compound	space group	functional	result
orthorhombic MgLiNaCl4	Imma	ML-r2SCAN+rVV10	C33 48 GPa
tetragonal SrGe2As2	P4_2mc	ML-r2SCAN+rVV10 and r2SCAN	electron polaron binding energy 8 meV